compound, space group, theory, remark, result
trigonal BiIF2, "P-3m1, #164", ML-DFT-HSE06, -, predicted band gap 2.74 eV
amorphous Hf20.1K11.1Mg8.5Zn3O57.3, -, ML-r2SCAN with HSE06's shift, a learned potential made the glass; this method failed a lab check, predicted Tauc bandgap E_g 5.11 eV